Values estimated by a neural network (not simulated directly).

With ML-DFT (r2SCAN), we obtain for Ge dissolved in Cu at 900 K a free energy of segregation to grain boundaries of -0.37 eV.

With ML-DFT (r2SCAN), we obtain for Ca dissolved in Al at 450 K a free energy of segregation to grain boundaries of -1.12 eV.

Calculations on Y dissolved in Pt at 700 K with ML-DFT (r2SCAN) yield a free energy of segregation to grain boundaries of -0.70 eV.

Calculations on O dissolved in Al at 500 K with ML-DFT (r2SCAN) yield a free energy of segregation to grain boundaries of -0.34 eV.

With ML-DFT (r2SCAN), we obtain for Hg dissolved in Al at 400 K a free energy of segregation to grain boundaries of -0.46 eV.

Calculations on V dissolved in Mo at 850 K with ML-DFT (r2SCAN) yield a free energy of segregation to grain boundaries of -0.02 eV.

With ML-DFT (r2SCAN), we obtain for Zn in Ni at 900 K a free energy of segregation to grain boundaries of -0.17 eV.

With ML-DFT (r2SCAN), we obtain for Ba in Ir at 550 K a free energy of segregation to grain boundaries of -2.68 eV.

Calculations on V in Ti at 700 K with ML-DFT (r2SCAN) yield a free energy of segregation to grain boundaries of -0.24 eV.

Calculations on Pd dissolved in Al at 600 K with ML-DFT (r2SCAN) yield a free energy of segregation to grain boundaries of -0.38 eV.

With ML-DFT (r2SCAN), we obtain for N dissolved in Cu at 400 K a free energy of segregation to grain boundaries of -0.68 eV.

With ML-DFT (r2SCAN), we obtain for Mg dissolved in Ir at 900 K a free energy of segregation to grain boundaries of -0.38 eV.